ML-DFT-r2SCAN predicts that a-Lu-Zn-O (cation ratio Lu:Zn = 72:28) (remark: a learned potential made the glass) has a static dielectric constant of 15.2.
ML-r2SCAN+rVV10 predicts that MoSn2O4 [P4/nmm, no. 129] has a formation energy from the elements of -1.60 eV per atom.
ML-r2SCAN+rVV10 predicts that the (201) facet of ordered CaSe0.25S0.75 [C2/m, no. 12] (from the bulk band edges) has a valence band maximum below the vacuum level of 5.10 eV.
ML-DFT-r2SCAN gives PbTi2O [Cmcm, no. 63] a formation energy from the elements of -1.34 eV per atom.
ML-HSE06 with spin–orbit coupling predicts that the junction between Ge and In0.375Al0.625As0.875Sb0.125 grown on InAs(110) (remark: this method failed a lab check) has a barrier height for holes going from Ge to In0.375Al0.625As0.875Sb0.125 of 0.76 eV.
ML-DFT-r2SCAN gives ordered Cs0.5Rb0.5IO3 [Pm, no. 6] an average linear thermal expansivity at T = 300 K of 23.8 ×10⁻⁶ K⁻¹.
ML-r2SCAN with HSE06 band edges gives Zr2Ni/c-BN(110) (remark: this method failed a lab check) an n-type Schottky barrier of 3.19 eV.
ML-DFT-r2SCAN predicts that crystalline Ru3Ti/Al2O3, with 2 O/nm² at the interface (remark: a learned potential made the glass) has an unrelaxed work of separation of 2.53 J m-2.